# Machine-learning estimates for known or invented materials (not simulated directly)

Task: estimate the ML-r²SCAN result for amorphous Ta72Si16Sb12 (at.%) (remark: a learned potential made the glass).
Answer: static dielectric constant 19.3

Q: What does ML-r²SCAN give for amorphous Ge0.66Ti0.14Si0.1Ba0.1O0.87N0.69 (remark: a learned potential made the glass)?
A: The static dielectric constant is 11.9.

Task: estimate the ML-r²SCAN result for amorphous (In2O3)0.248(SiO2)0.45(Al2O3)0.202(Ga2O3)0.101 (remark: a learned potential made the glass).
Answer: static dielectric constant 9.4

Task: estimate the ML-r²SCAN result for amorphous SnO2–ZnO–In2O3 (46.2 mol% SnO2, 38.2 mol% ZnO, 15.6 mol% In2O3) (remark: a learned potential made the glass).
Answer: static dielectric constant 15.1

Q: What does ML-r²SCAN give for amorphous (SnO2)0.61(SrO)0.39 (remark: a learned potential made the glass)?
A: The static dielectric constant is 13.6.

Task: estimate the ML-r²SCAN result for amorphous Ge21As17S62 (at.%) (remark: a learned potential made the glass).
Answer: static dielectric constant 6.92

Q: What does ML-r²SCAN give for amorphous Ge36Sb47Te17 (remark: a learned potential made the glass)?
A: The static dielectric constant is 36.2.

Task: estimate the ML-r²SCAN result for amorphous (Nb2O5)0.322(HfO2)0.601(Y2O3)0.077 (remark: a learned potential made the glass).
Answer: static dielectric constant 20.5

Task: estimate the ML-r²SCAN result for amorphous Ge43Si42B8P7 oxide (remark: a learned potential made the glass).
Answer: static dielectric constant 4.63

Q: What does ML-r²SCAN give for amorphous La58Cu42 oxide (remark: a learned potential made the glass)?
A: The static dielectric constant is 21.5.

Task: estimate the ML-r²SCAN result for amorphous Ge39Sb35Te9S17 (at.%) (remark: a learned potential made the glass).
Answer: static dielectric constant 31.3

Task: estimate the ML-r²SCAN result for amorphous (MgO)0.758(Nb2O5)0.242 (remark: a learned potential made the glass).
Answer: static dielectric constant 16.5

Q: What does ML-r²SCAN give for amorphous As27Se59Ta14 (remark: a learned potential made the glass)?
A: The static dielectric constant is 13.3.

Task: estimate the ML-r²SCAN result for amorphous Si66Ti22B12 oxide (remark: a learned potential made the glass).
Answer: static dielectric constant 5.28

Q: What does ML-r²SCAN give for amorphous (GeO2)0.837(Bi2O3)0.163 (remark: a learned potential made the glass)?
A: The static dielectric constant is 10.7.

Task: estimate the ML-r²SCAN result for amorphous Ta77Al18Co5 oxide (remark: a learned potential made the glass).
Answer: static dielectric constant 15.6

Q: What does ML-r²SCAN give for amorphous (Ta2O5)0.6(B2O3)0.139(TeO2)0.261 (remark: a learned potential made the glass)?
A: The static dielectric constant is 16.7.

Q: What does ML-r²SCAN give for amorphous N69Al31 oxide (remark: a learned potential made the glass)?
A: The static dielectric constant is 6.26.

Task: estimate the ML-r²SCAN result for amorphous Sr55Si31Co14 oxide (remark: a learned potential made the glass).
Answer: static dielectric constant 11.0

Q: What does ML-r²SCAN give for amorphous (ZrO2)0.431(SiO2)0.41(CaO)0.133(B2O3)0.026 (remark: a learned potential made the glass)?
A: The static dielectric constant is 11.4.

Q: What does ML-r²SCAN give for amorphous As41Ge12Te47 (remark: a learned potential made the glass)?
A: The static dielectric constant is 20.9.

Q: What does ML-r²SCAN give for amorphous In88Fe12 oxide (remark: a learned potential made the glass)?
A: The static dielectric constant is 16.2.

Task: estimate the ML-r²SCAN result for amorphous (La2O3)0.533(B2O3)0.336(HfO2)0.131 (remark: a learned potential made the glass).
Answer: static dielectric constant 18.1

Task: estimate the ML-r²SCAN result for amorphous (Ta2O5)0.658(GeO2)0.246(Bi2O3)0.096 (remark: a learned potential made the glass).
Answer: static dielectric constant 17.7

Task: estimate the ML-r²SCAN result for amorphous (HfO2)0.795(Y2O3)0.175(Sc2O3)0.03 (remark: a learned potential made the glass).
Answer: static dielectric constant 19.3

Task: estimate the ML-r²SCAN result for amorphous Si0.74Ca0.22Al0.04O1.05N0.47 (remark: a learned potential made the glass).
Answer: static dielectric constant 7.7

Q: What does ML-r²SCAN give for amorphous (Al2O3)0.439(SrO)0.561 (remark: a learned potential made the glass)?
A: The static dielectric constant is 10.1.

Task: estimate the ML-r²SCAN result for amorphous (ZrO2)0.723(Bi2O3)0.13(TiO2)0.147 (remark: a learned potential made the glass).
Answer: static dielectric constant 25.3

Task: estimate the ML-r²SCAN result for amorphous Hf67Y27La6 oxide (remark: a learned potential made the glass).
Answer: static dielectric constant 19.6

Task: estimate the ML-r²SCAN result for amorphous W50Co31Ge19 oxide (remark: a learned potential made the glass).
Answer: static dielectric constant 9.2

Task: estimate the ML-r²SCAN result for amorphous Sn50As28Zn22 oxide (remark: a learned potential made the glass).
Answer: static dielectric constant 12.9

Q: What does ML-r²SCAN give for amorphous Si14C32O9H45 (at.%, 2.083 g/cm3) (remark: a learned potential made the glass)?
A: The static dielectric constant is 4.96.